ML estimates

compound & symmetry & case & functional & remark & result \\
\hline
Fm-3m MgO(100)/Fm-3m KBr(110) & - & - & ML-r2SCAN+rVV10 with HSE06 band edges & - & E_v(MgO) - E_v(KBr) 0.55 eV \\
R-3m PdCoO2(0001) on Fm-3m K2SnCl6(111) & - & - & ML-r2SCAN+rVV10 with HSE06 band edges & this method failed a lab check & n-type SBH 0.00 eV \\
non-crystalline Hf–P–O (15.7 at.% Hf, 15.1 at.% P and 69.2 at.% O) & - & - & ML-r2SCAN+rVV10 & a learned potential made the glass & density 5.42 g/cm^3 \\
(113) Ti4BeC2 surface & Cmcm & - & ML-r2SCAN & - & work function Φ 3.96 eV \\
Li2Mg2InRh2 & C2 & - & ML-r2SCAN & - & electron-phonon resistivity at 300 K 13.5 micro-ohm cm \\
non-crystalline Si–B–O–N (24.4 at.% Si, 13.1 at.% B, 50.6 at.% O and 11.9 at.% N) & - & - & ML-r2SCAN & a learned potential made the glass & total dielectric constant (electronic + ionic) 4.20 \\
Te2SeO7 & Pmn21 & Cl_{Te} defect, defect formation energy minimized over growth conditions & ML-r2SCAN+rVV10 with HSE06 band edges & further charges may be stable & ΔH_f (E_F = E_VBM + E_g/2) 1.61 eV \\
ThTi2O6 & Pbcn & - & ML-HSE06 & - & total (electronic + ionic) dielectric constant 40.3 \\